Rough figures, taken from calculations and perturbed at random.

For vacancy-mediated W diffusion on the Ta sublattice in rock-salt TaC, the approximate r²SCAN highest transition-state energy among solute hops is about 4.71 eV.
Checked the approximate r²SCAN highest transition-state energy among solute hops for vacancy-mediated Re diffusion on the Ni sublattice in fcc Ni and got 1.54 eV.
Applied to vacancy-mediated Ta diffusion on the Co sublattice in hcp Co, approximate r²SCAN gives the highest transition-state energy among solute hops as 0.06 eV.
Evaluating the highest transition-state energy among solute hops for As migration by the vacancy mechanism in TiN (Fm-3m, rock-salt, on N's site, paired with a vacancy of N) with approximate r²SCAN gives 3.3 eV.
For a system consisting of vacancy-mediated N diffusion on the O sublattice in tetragonal SrTiO<sub>3</sub> (singly positive) (remark: The test that the top is a first-order saddle didn't settle), the approximate r²SCAN highest transition-state energy among solute hops is about 1.75 eV.
For vacancy-mediated Be diffusion on the In sublattice in bixbyite In<sub>2</sub>O<sub>3</sub> (net charge -4) (remark: The guest and the vacancy have formal charges of one sign, so they may repel, and be kept together only by the definition), the highest transition-state energy among solute hops at the approximate HSE level of theory is about 1.05 eV.
Using approximate r²SCAN, we find that the highest transition-state energy among solute hops for vacancy-mediated Ti diffusion on the Nb sublattice in bcc Nb is about 0.31 eV.
For vacancy-mediated Ti diffusion on the Be sublattice in wurtzite BeO (net charge 0), the highest transition-state energy among solute hops at the approximate r²SCAN level of theory is about 0.63 eV.
Result for N migration by the vacancy mechanism in GaP (F-43m, zinc-blende, on P's site, paired with a vacancy of P, charge -1), approximate HSE level, highest transition-state energy among solute hops: about 1.7 eV.
[approximate r²SCAN] The highest transition-state energy among solute hops for vacancy-mediated Ga diffusion on the Ta sublattice in rock-salt TaC (remark: The lowest form has the vacancy as far from the guest as the definition allows, so they may repel, and be kept together only by the definition) is 0.7 eV.
Method: approximate r²SCAN; property: highest transition-state energy among solute hops; structure: Mo migration by the vacancy mechanism in Ta (Im-3m, bcc, on Ta's site, paired with a vacancy of Ta); value: 1.52 eV.
With the approximate r²SCAN functional, the highest transition-state energy among solute hops for vacancy-mediated Zr diffusion on the Cu sublattice in fcc Cu works out to 0.67 eV.
Going by approximate r²SCAN, the highest transition-state energy among solute hops for vacancy-mediated vanadium diffusion on the Ta sublattice in rock-salt TaC (remark: The lowest form has the vacancy as far from the guest as the definition allows, so they may repel, and be kept together only by the definition) should be 3.60 eV.
